Machine-learning estimates:

S6Sc2Se3Y4 (P6_3cm) / ML-r2SCAN+rVV10 / P-wave velocity V_P: 5.1 km s⁻¹
ordered Ta0.2Nb0.8Rh (P4/mmm) / ML-DFT (r2SCAN) / P-wave velocity V_P: 5.6 km s⁻¹
intermetallic Y2RuZn (P2_1/m) / ML-DFT (r2SCAN) / P-wave velocity V_P: 4.1 km s⁻¹
intermetallic Mn4Pt3 (I4/mmm) / ML-DFT (r2SCAN) / P-wave velocity V_P: 4.5 km s⁻¹
Ba4Mg3Zn3Ga5Pt3 (Cmcm) / ML-DFT (r2SCAN) / P-wave velocity V_P: 3.5 km s⁻¹
Cu7Ni4AgPd4S16 (P3221) / ML-DFT (r2SCAN) / P-wave velocity V_P: 4.9 km s⁻¹
intermetallic Ag3Ti4Al2 (C2/m) / ML-DFT (r2SCAN) / P-wave velocity V_P: 5.2 km s⁻¹
Ge2In3S2 (P-1) / ML-DFT (r2SCAN) / P-wave velocity V_P: 3.4 km s⁻¹
MgPd2Al (Fm-3m) / ML-DFT (r2SCAN) / P-wave velocity V_P: 5.2 km s⁻¹
Ba3Co4FeLa2O15 (P1) / ML-r2SCAN+U / P-wave velocity V_P: 5.8 km s⁻¹
Ti6Si2O (C2/m) / ML-DFT (r2SCAN) / P-wave velocity V_P: 7.8 km s⁻¹
Ga2Co3SbAu3 (Cm) / ML-DFT (r2SCAN) / P-wave velocity V_P: 3.7 km s⁻¹
Ti6InN (titanium indium nitride) (P2_1/m) / ML-DFT (r2SCAN) / P-wave velocity V_P: 6.2 km s⁻¹
P2SeTe2 (R-3m) / ML-r2SCAN+rVV10 / P-wave velocity V_P: 3.6 km s⁻¹
BCrO13Y3Zr2 (P6_3) / ML-DFT (r2SCAN) / P-wave velocity V_P: 6.5 km s⁻¹
AgBa6In2O (Fm-3m) / ML-r2SCAN+rVV10 / P-wave velocity V_P: 3.0 km s⁻¹